Estimates, from a fitted model

# ML-estimated dielectric constant; ML-estimated thermal conductivity [W m⁻¹ K⁻¹]
Y0.18VBi0.82O4 | 32.7 1.50
K2EuV4O12 | 9.1 1.89
Be0.47Mg0.53O | 8.9 29.3
EuTiVO6 | 20.5 3.09
Dy4GeSe2O6 | 15.4 2.27
NdIrAsO6 | 12.9 4.49
LaHo3B4O12 | 12.8 2.95
MnNa2O3 | 10.2 3.11
KNbMgO4 | 8.9 1.93
Al0.85B0.15N | 9.6 10.1
SrZr(GeO3)3 | 9.9 2.20
Na2Rb2In10O17 | 12.6 3.53
Na15Nb5As2O25 | 10.3 1.59
MoO2Cl2 | 6.3 2.12
Yb2(MoO4)3 | 10.3 3.12
SrGe2(FeS4)2 | 11.6 1.20
EuV0.2Nb0.8O4 (space group I41/amd, No. 141) | 17.0 3.86
Eu4P6O21 | 8.7 4.79
Nd3AsO3 (space group C2/m, No. 12) | 22.8 2.07
GaMnO3 | 14.1 6.5
MnTi4(AsO4)6 (space group R-3) | 13.7 3.48
Tl2CrSbCO7 | 16.4 1.23
Bi0.64Y0.36VO4 (space group I41/amd) | 27.6 2.54
BaHo6Hf7O24 | 23.3 1.74
Ba2Ni0.93Cu0.07MoO6 | 18.5 3.20
Pb0.6Sn0.4Se | 287 1.28
Sr3Nd6B4O18 | 16.2 1.94
PbTi0.47Sn0.53O3 (space group P4mm, No. 99) | 797 2.56
Gd3BMoO9 | 16.5 1.68
Li3BiS3 (space group P-1, No. 2) | 21.6 0.94
Sr2Yb0.95Dy0.05NbCe0.018O6.04 | 29.1 2.56
KIO2 | 6.5 1.51